Machine-learning estimates, not calculations

Calculations on interstitial ruthenium diffusion in SiC (F-43m) (3C, charge 0) with estimated HSE06 yield a migration barrier of 2.29 eV.
Calculations on Ta on interstitial sites carrying total charge +1 in MoS2 (bulk 2H) with ML-predicted HSE06 yield a kinetic barrier to long-range diffusion of 1.47 eV.
With estimated HSE06, we obtain for one Al atom in place of a host Ti atom with Cl substituting for O as its nearest neighbour in anatase (TiO2) (remark: shallow levels aren't counted) a +2/0 charge-state transition energy above the VBM of 1.31 eV.
With estimated HSE06, we obtain for cadmium on the silicon site paired with a Hf_Si substitution in alpha-quartz SiO2 (P3221) a binding energy of the complex formed via Cd_Si(-2) + Hf_Si(0) → Cd_Si–Hf_Si(-2) of -0.06 eV.
With ML-predicted HSE06, we obtain for C on Cd's site next to Na on Cd's site in zinc-blende CdTe (F-43m) (remark: shallow levels aren't counted) a E_C − ε(+1/-1) of 0.35 eV.
With ML-estimated r2SCAN, we obtain for Cu(Si) diffusing via V(Si) in CoSi2 (Fm-3m) (fluorite-type) a migration energy of 1.68 eV.
With ML-estimated HSE06, we obtain for copper at a germanium site paired with a molybdenum atom occupying a germanium site in rutile GeO2 a binding energy with the Fermi level at the valence band's top of 0.39 eV.
Calculations on the Fe interstitial adjacent to Be on the Si sublattice in silicon with estimated HSE06 yield a E_B (neutral) of 2.29 eV.
Calculations on In migration by the interstitial mechanism in WS2 (P63/mmc) (bulk 2H, charge +1) with ML-r2SCAN yield an activation energy for migration of 1.4 eV.
With ML-predicted HSE06, we obtain for mobile interstitial Br in the +1 charge state in SnO (P4/nmm) (tetragonal) a hopping barrier for long-range diffusion of 0.9 eV.
Calculations on the Zn_i defect next to the B-on-Zn substitution in wurtzite ZnO (P63mc) with ML-HSE06 yield a binding energy associated with B_Zn(+1) + Zn_i(+2) + 2 e⁻ → B_Zn–Zn_i(+1) of 0.89 eV.
Calculations on a C atom occupying a N site beside an As atom occupying a N site in wurtzite AlN with ML-predicted HSE06 (remark: shallow levels aren't counted) yield a ε(+2/+1) above the valence band maximum of 1.09 eV.
Calculations on F on O's site next to Li on Y's site in bixbyite Y2O3 with surrogate HSE06 yield an energy gain upon F_O(+1) + Li_Y(+1) → F_O–Li_Y(+2) of 0.44 eV.
With estimated HSE06, we obtain for Sc on Hf's site next to Si on Hf's site in monoclinic HfO2 a stabilization energy of the pair in Sc_Hf(+1) + Si_Hf(+1) → Sc_Hf–Si_Hf(+2) of 0.48 eV.
Calculations on a vacancy on the As site beside As in place of one B atom in cubic BAs with ML-predicted HSE06 yield a binding energy with pair and constituents neutral of 3.38 eV.
Calculations on a complex of B at a W site and a W vacancy in bulk 2H-WSe2 with ML-estimated HSE06 (remark: shallow levels aren't counted) yield a location of ε(0/-1) above the valence band edge of 0.45 eV.
With surrogate HSE06, we obtain for the K_Mg-Y_Mg pair in MgO (Fm-3m) (remark: shallow levels aren't counted) a (+2/+1) level measured from the valence band maximum of 0.19 eV.
With ML-estimated HSE06, we obtain for one Cl atom in place of a host O atom directly beside the Fe-on-Al substitution in corundum (Al2O3) a binding energy (positive if they attract) (Fermi level at the valence band's top) of -0.56 eV.
Calculations on migration of interstitial manganese in LaAlO3 (R-3c) (rhombohedral, charge +3) with ML-estimated r2SCAN yield a hopping barrier for long-range diffusion of 1.49 eV.
Calculations on substitutional Se on the N sublattice diffusing with a N vacancy carrying total charge -2 in β-Si3N4 with ML-r2SCAN yield an energy barrier for diffusion (excluding formation) of 5.11 eV.
Calculations on interstitial Ru diffusion in ZnTe (F-43m) (zinc-blende, charge +2) with estimated r2SCAN yield a rate-limiting migration barrier of 1.13 eV.
Calculations on migration of interstitial Zr in InP (F-43m) (zinc-blende, charge +2) with ML-predicted r2SCAN yield a long-range migration barrier of 1.5 eV.
With ML-predicted HSE06, we obtain for the B_Ga-Sn_In pair in In0.5Ga0.5As, with In and Ga in alternate (001) planes (the real alloy is mostly random) a defect-pair binding energy for B_Ga(0) + Sn_In(+1) → B_Ga–Sn_In(+1) of -0.04 eV.
With ML-HSE06, we obtain for a nearest-neighbor pair of a W_Si substitution and S replacing an O atom in hafnon, HfSiO4 (remark: shallow levels aren't counted) a position of the +6/+4 level above the VBM of 0.22 eV.
Calculations on vacancy-mediated Na diffusion in GaN (P63mc) (wurtzite, on Ga's site, paired with a vacancy of Ga, charge -5) with ML-estimated r2SCAN yield a diffusion barrier of 2.19 eV.
Calculations on Be on Ga's site next to Ti on Ga's site in zinc-blende GaP with estimated HSE06 (remark: shallow levels aren't counted) yield an energy of the 0/-1 transition above the valence band top of 1.31 eV.
With surrogate r2SCAN, we obtain for the Si interstitial [-2] in ZrO2 (P21/c) (monoclinic) an activation energy for migration of 1.97 eV.
Calculations on S on O's site next to Ti on Cu's site in Cu2O (Pn-3m) with estimated HSE06 (remark: shallow levels aren't counted) yield a E(+1/0) − E_VBM of 1.72 eV.
With estimated HSE, we obtain for a complex of a tin substitutional on gallium and interstitial vanadium in zinc-blende gallium monoarsenide (remark: shallow levels aren't counted) a transition level above valence band (+1/0) of 1.2 eV.
With estimated r2SCAN, we obtain for N substituting Pt and migrating via a Pt vacancy in fcc Pt a migration barrier of 0.89 eV.
With estimated HSE06, we obtain for the N_O-N_O pair in cassiterite (SnO2) (remark: shallow levels aren't counted) a location of ε(+2/0) above the valence band edge of 1.85 eV.
Calculations on the In-on-B substitution in the first coordination shell of Mo at a site normally held by B in zinc-blende BN with estimated HSE06 (remark: shallow levels aren't counted) yield a E(0/-1) − E_VBM of 4.93 eV.